{"compound": "lanthanum scandate (010) covered by zirconium(0001)", "method": "ML-r2SCAN+rVV10", "remark": "this method failed a lab check", "work of separation [J/m^2]": 2.35}
{"compound": "Br7SeTa3", "space_group": "Cm, monoclinic", "system": "at 300 K", "method": "ML-r2SCAN+rVV10", "lattice thermal conductivity without isotope scattering [W m-1 K-1]": 4.2}
{"compound": "DyGaZn", "space_group": "P-62m, hexagonal", "method": "ML-r2SCAN", "electron-phonon resistivity at 300 K [μΩ·cm]": 36.7}
{"compound": "MgPS2TeYb2", "space_group": "P213, cubic", "method": "ML-HSE06", "estimated Eg [eV]": 1.17}
{"compound": "BNaO5U", "space_group": "Pbcm, orthorhombic", "method": "ML-r2SCAN", "ε_inf": 3.29}
{"compound": "Pm-3m ScRh3(111) on Pbcn AlTaO4(001), fit 2", "method": "ML-r2SCAN+rVV10 with HSE06 band edges", "remark": "this method failed a lab check", "n-type barrier height [eV]": 1.09}
{"compound": "MnPt2Se4", "space_group": "Fd-3m, cubic", "method": "ML-r2SCAN and HSE06", "static εr": 13.8}
{"compound": "Li(110) on HfSi(210) (FeB structure)", "method": "ML-r2SCAN+rVV10", "remark": "this method failed a lab check", "work of separation [J/m^2]": 1.81}
{"compound": "Cl6PbTe", "space_group": "P21/c, monoclinic", "method": "ML-r2SCAN", "hole effective mass [mₑ]": 2.63}
{"compound": "amorphous Ge43Te40S17", "method": "ML-r2SCAN+rVV10", "remark": "a learned potential made the glass", "formation energy [eV/atom]": -0.02}
{"compound": "NbPd3(001) on a tantalum hemicarbide (01-11) substrate, coincidence cell 3", "method": "ML-r2SCAN+rVV10", "remark": "this method failed a lab check", "work of separation [J/m^2]": 4.41}
{"compound": "ScAlGeO5", "space_group": "P21/c", "system": "(102) surface", "method": "ML-r2SCAN", "E_vac − E_VBM [eV]": 7.11}
{"compound": "C3H9N9O2", "space_group": "P21, monoclinic", "method": "ML-r2SCAN+rVV10", "B0 [GPa]": 18.4}
{"compound": "zinc sulfide (001) contacted by palladium ditelluride", "method": "ML-r2SCAN with HSE06 band edges", "remark": "this method failed a lab check", "n-type barrier height [eV]": 1.97}
{"compound": "amorphous 23.2B2O3–17.6Sc2O3–31TeO2–28.2BaO (mol%)", "method": "ML-r2SCAN+rVV10", "remark": "a learned potential made the glass", "volumetric mass density [g/cc]": 4.30}
{"compound": "BaSe3 (barium triselenide)", "space_group": "P-421m, tetragonal", "system": "Se-site P (P_Se)", "method": "ML-r2SCAN+rVV10 with HSE06 band edges", "remark": "further charges may be stable", "(0/−1) level relative to the valence band maximum [eV]": 0.89}
{"compound": "amorphous Mg0.57Si0.43O1.04N0.26", "method": "ML-r2SCAN+rVV10", "remark": "a learned potential made the glass", "formation energy [eV/atom]": -2.60}
{"compound": "CaO8Ti3Zn", "space_group": "P-1, triclinic", "method": "ML-r2SCAN", "enthalpy of formation [eV/atom]": -3.08}
{"compound": "N2O3PSc6", "space_group": "C2/m, monoclinic", "method": "ML-r2SCAN", "plasma energy ħω_p [eV]": 4.11}
{"compound": "gallium nitride (10-10) contacted by Mn5Si3", "method": "ML-r2SCAN with HSE06 band edges", "remark": "this method failed a lab check", "n-type barrier height [eV]": 0.89}
{"compound": "AgCd2AlSe4", "space_group": "I-42m", "system": "(101) surface", "method": "ML-r2SCAN", "E_vac − E_VBM [eV]": 5.86}
{"compound": "B10CeLi", "space_group": "P-421m, tetragonal", "method": "ML-r2SCAN", "plasma energy ħω_p [eV]": 1.60}
{"compound": "C14H20MnN18S2", "space_group": "P-1, triclinic", "method": "ML-r2SCAN+rVV10", "electron effective mass m* [mₑ]": 9.6}
{"compound": "zinc oxide/In0.0625Al0.6875Ga0.25N heterostructure, (10−10) orientation, at the in-plane lattice constant of GaN", "method": "ML-HSE06 + spin-orbit coupling", "remark": "this method failed a lab check", "conduction band offset (In0.0625Al0.6875Ga0.25N relative to ZnO) [eV]": 0.88}